# Estimates from a network trained on simulations for known or invented materials (not calculations)

[ML-r²SCAN with HSE06 band edges] SnZr2O6 (C2/c), O vacancy, in the growth that favours it most (remark: further charges may be stable): defect formation energy at mid-gap = 0.44 eV
[ML-r²SCAN+rVV10 with HSE06 band edges] SiP2 (Pbam), Te_i center, in the growth that favours it most (remark: further charges may be stable): defect formation energy at mid-gap = 2.08 eV
[an ML model of the study of a defect (r²SCAN, against HSE06's band edges)] GaP (P63mc), Ta_Ga center (remark: further charges may be stable): formation energy of the defect with the Fermi level at mid-gap, under growth conditions that favour it = 3.20 eV
[ML-r²SCAN with HSE06 band edges] InO (I4/mmm), Na_i center, in the growth that favours it most (remark: further charges may be stable): defect formation energy at mid-gap = 0.88 eV
[ML-r²SCAN with HSE06 band edges] ordered Mg6In2TeSe6.5S1.5 (P21), N_Se center, in the growth that favours it most (remark: further charges may be stable): defect formation energy at mid-gap = 2.36 eV
[an ML model of the study of a defect (r²SCAN, against HSE06's band edges)] GaAlO3 (R-3), H_i center (remark: further charges may be stable): formation energy of the defect with the Fermi level at mid-gap, under growth conditions that favour it = 1.27 eV
[ML-r²SCAN+rVV10 with HSE06 band edges] BeAlAsS (R3m), V_Al center, in the growth that favours it most (remark: further charges may be stable): defect formation energy at mid-gap = 3.02 eV
[ML-r²SCAN with HSE06 band edges] RbNdMo2O8 (Pbcn), Zr on Nd's site, in the growth that favours it most (remark: further charges may be stable): defect formation energy at mid-gap = -0.28 eV
[ML-r²SCAN+rVV10 with HSE06 band edges] Tl3Cu3V2S8 (C2), vanadium-on-thallium antisite, in the growth that favours it most (remark: further charges may be stable): defect formation energy at mid-gap = 1.68 eV
[ML-r²SCAN with HSE06 band edges] CuInW2O8 (C2/c), Sb_O center, in the growth that favours it most (remark: further charges may be stable): defect formation energy at mid-gap = 4.85 eV
[ML-r²SCAN with HSE06 band edges] Na2BeGe2O6 (Fdd2), Ge_i center, in the growth that favours it most (remark: further charges may be stable): defect formation energy at mid-gap = 2.16 eV
[ML-r²SCAN with HSE06 band edges] LaAlS3 (Cmcm), F_S center, in the growth that favours it most (remark: further charges may be stable): defect formation energy at mid-gap = 0.25 eV
[ML-r²SCAN with HSE06 band edges] LiGeBO4 (I-4), K_Ge center, in the growth that favours it most (remark: further charges may be stable): defect formation energy at mid-gap = 5.38 eV
[an ML model of the study of a defect (r²SCAN, against HSE06's band edges, with one trapped carrier's self-interaction removed)] Li8TaNb7O24 (R3), W on Ta's site (remark: further charges may be stable): formation energy of the defect with the Fermi level at mid-gap, under growth conditions that favour it = -1.13 eV
[ML-r²SCAN+rVV10 with HSE06 band edges] PbSnS2 (R-3m), V_Pb center, in the growth that favours it most (remark: further charges may be stable): defect formation energy at mid-gap = -0.39 eV
[ML-r²SCAN with HSE06 band edges] LuBiO3 (C2/c), F_O center, in the growth that favours it most (remark: further charges may be stable): defect formation energy at mid-gap = -0.04 eV
[ML-r²SCAN with HSE06 band edges] ordered RbMgTlSe3.5S0.5 (P63/mmc), V_Se center, in the growth that favours it most (remark: further charges may be stable): defect formation energy at mid-gap = 0.41 eV
[ML-r²SCAN with HSE06 band edges] Y4IrO8 (Pnma), Ir_Y center, in the growth that favours it most (remark: further charges may be stable): defect formation energy at mid-gap = 1.88 eV
[an ML model of the study of a defect (r²SCAN, against HSE06's band edges, with one trapped carrier's self-interaction removed)] Bi6MoO12 (R-3), P_i center (remark: further charges may be stable): formation energy of the defect with the Fermi level at mid-gap, under growth conditions that favour it = 0.16 eV
[ML-r²SCAN with HSE06 band edges] Gd2Al16N2O31 (P-1), Sn_Al center, in the growth that favours it most (remark: further charges may be stable): defect formation energy at mid-gap = 1.35 eV
[ML-r²SCAN+rVV10 with HSE06 band edges] Bi2MnSe4 (C2/m), Pb_Bi center, in the growth that favours it most (remark: further charges may be stable): defect formation energy at mid-gap = 0.04 eV
[ML-r²SCAN with HSE06 band edges] Na2PtSe2 (Cmc21), Co on Se's site, in the growth that favours it most (remark: further charges may be stable): defect formation energy at mid-gap = 2.43 eV
[an ML model of the study of a defect (r²SCAN, against HSE06's band edges)] YSc3O6 (P21/m), H_i center (remark: further charges may be stable): formation energy of the defect with the Fermi level at mid-gap, under growth conditions that favour it = 0.54 eV
[ML-r²SCAN with HSE06 band edges] Cs2Ti6O13 (C2/m), Ca_Cs center, in the growth that favours it most (remark: further charges may be stable): defect formation energy at mid-gap = -0.53 eV